ML-DFT-HSE06 gives the V_{Sb} defect in CrSbS in No. 61 (remark: further charges may be stable) an acceptor level (0/-1) above Ev of 0.6 eV.